Properties predicted by machine learning for possibly hypothetical materials

Calculations on Al7Zn6Ge2 in I-43m with ML-DFT (r2SCAN) yield a bulk modulus of 81 GPa.
With ML-DFT (r2SCAN), we obtain for La6Fe3HPd3C8 in Fmm2 a bulk modulus of 113 GPa.
With ML-DFT (r2SCAN), we obtain for orthorhombic Li$_{15}$Al$_2$Ga$_2$Au$_{11}$ in Imma, orthorhombic a bulk modulus of 61 GPa.
Calculations on laitakarite (Bi$_4$Se$_2$S) with ML-r²SCAN+D4 yield a bulk modulus of 34.8 GPa.
Calculations on Pr4RuSi in C2/c with ML-DFT (r2SCAN) yield a bulk modulus of 49.6 GPa.
With ML-r²SCAN+U, we obtain for CrSiO3 in C2/c a bulk modulus of 106 GPa.
Calculations on Rb3GaS3 in P21/c with ML-r²SCAN+rVV10 yield a bulk modulus of 20.6 GPa.
Calculations on rhombohedral MgMo$_2$CN$_2$ in R$\bar{3}$m, rhombohedral with ML-DFT (r2SCAN) yield a bulk modulus of 295 GPa.
With ML-r²SCAN+rVV10, we obtain for Ba7Zn3Ga3P18C18 in P-62m a bulk modulus of 83 GPa.
Calculations on Nb5In5Pt8Au2 in P321 with ML-DFT (r2SCAN) yield a bulk modulus of 176 GPa.
With ML-r²SCAN+rVV10, we obtain for orthorhombic HfZr$_4$PtN$_3$ in Cmmm, orthorhombic a bulk modulus of 217 GPa.
With ML-r²SCAN+U, we obtain for orthorhombic VOF in P2$_1$2$_1$2$_1$, orthorhombic a bulk modulus of 161 GPa.
With ML-DFT (r2SCAN), we obtain for Ca2ScNi3SnC in P4/mmm a bulk modulus of 86 GPa.
With ML-DFT (r2SCAN), we obtain for tetragonal YNi$_3$ in P$\bar{4}$m2, tetragonal a bulk modulus of 137 GPa.
With ML-DFT (r2SCAN), we obtain for rhombohedral Sr$_6$Ta$_5$C$_{11}$ in R$\bar{3}$m, rhombohedral a bulk modulus of 113 GPa.
Calculations on cubic Sc$_5$Ru$_{24}$ in I$\bar{4}$3m, cubic with ML-DFT (r2SCAN) yield a bulk modulus of 240 GPa.